1. amorphous Lu90Cu10 oxide: ML-r2SCAN with HSE06's shift (remark: a learned potential made the glass; this method failed a lab check) refractive index at 633 nm 2.016
2. amorphous Si50Ca30H17N3 (mass density 1.818 g cm⁻³): ML-r2SCAN with HSE06's shift (remark: a learned potential made the glass; this method failed a lab check) refractive index at 633 nm 2.73
3. amorphous Si68Hf32 oxide: ML-r2SCAN with HSE06's shift (remark: a learned potential made the glass; this method failed a lab check) refractive index at 633 nm 1.639
4. amorphous 65Al2O3-26Nb2O5-9La2O3 (mol%): ML-r2SCAN with HSE06's shift (remark: a learned potential made the glass; this method failed a lab check) refractive index at 633 nm 1.899
5. amorphous Si65Zr25Zn10 at 2.517 g/cm³: ML-r2SCAN with HSE06's shift (remark: a learned potential made the glass; this method failed a lab check) refractive index at 633 nm 3.27
6. amorphous 65ZrO2-26SiO2-9HfO2 (mol%): ML-r2SCAN with HSE06's shift (remark: a learned potential made the glass; this method failed a lab check) refractive index at 633 nm 2.008
7. amorphous Si84W16 oxynitride with 83% N: ML-r2SCAN with HSE06's shift (remark: a learned potential made the glass; this method failed a lab check) refractive index at 633 nm 2.125
8. amorphous Ag65Zn35 oxide: ML-r2SCAN with HSE06's shift (remark: a learned potential made the glass; this method failed a lab check) refractive index at 633 nm 2.352
9. amorphous B38Al25Y20Ba17 oxide: ML-r2SCAN with HSE06's shift (remark: a learned potential made the glass; this method failed a lab check) refractive index at 633 nm 1.704
10. amorphous Ca0.43Hf0.3Si0.27O0.628N0.628: ML-r2SCAN with HSE06's shift (remark: a learned potential made the glass; this method failed a lab check) refractive index at 633 nm 2.075
11. amorphous 74.2HfO2-25.8In2O3 (mol%): ML-r2SCAN with HSE06's shift (remark: a learned potential made the glass; this method failed a lab check) refractive index at 633 nm 2.075
12. amorphous 54La2O3-46Bi2O3 (mol%): ML-r2SCAN with HSE06's shift (remark: a learned potential made the glass; this method failed a lab check) refractive index at 633 nm 2.200
13. amorphous 70.1HfO2-24.7Nb2O5-5.2Ta2O5 (mol%): ML-r2SCAN with HSE06's shift (remark: a learned potential made the glass; this method failed a lab check) refractive index at 633 nm 2.137
14. amorphous 53.6HfO2-9.3Lu2O3-18.6SiO2-18.6ZrO2 (mol%): ML-r2SCAN with HSE06's shift (remark: a learned potential made the glass; this method failed a lab check) refractive index at 633 nm 1.988
15. amorphous Zr82Nb11La7 oxide: ML-r2SCAN with HSE06's shift (remark: a learned potential made the glass; this method failed a lab check) refractive index at 633 nm 2.199
16. amorphous Si0.73Ta0.16Al0.11O0.518N1.005: ML-r2SCAN with HSE06's shift (remark: a learned potential made the glass; this method failed a lab check) refractive index at 633 nm 2.031
17. amorphous Hf0.63Ba0.37O0.652N0.652: ML-r2SCAN with HSE06's shift (remark: a learned potential made the glass; this method failed a lab check) refractive index at 633 nm 2.259
18. amorphous B56Al44 oxide: ML-r2SCAN with HSE06's shift (remark: a learned potential made the glass; this method failed a lab check) refractive index at 633 nm 1.560
19. amorphous Al0.67Si0.18In0.15O1.156N0.289: ML-r2SCAN with HSE06's shift (remark: a learned potential made the glass; this method failed a lab check) refractive index at 633 nm 1.815
20. amorphous Ta61Mg31Hf8 oxide: ML-r2SCAN with HSE06's shift (remark: a learned potential made the glass; this method failed a lab check) refractive index at 633 nm 2.015
21. amorphous Mg42Ca36B22 oxide: ML-r2SCAN with HSE06's shift (remark: a learned potential made the glass; this method failed a lab check) refractive index at 633 nm 1.711
22. amorphous 75.4Ta2O5-24.6SiO2 (mol%): ML-r2SCAN with HSE06's shift (remark: a learned potential made the glass; this method failed a lab check) refractive index at 633 nm 2.012
23. amorphous Si0.83La0.17O0.244N1.114: ML-r2SCAN with HSE06's shift (remark: a learned potential made the glass; this method failed a lab check) refractive index at 633 nm 2.054
24. amorphous 63.3TiO2-25.6GeO2-11.1Y2O3 (mol%): ML-r2SCAN with HSE06's shift (remark: a learned potential made the glass; this method failed a lab check) refractive index at 633 nm 2.142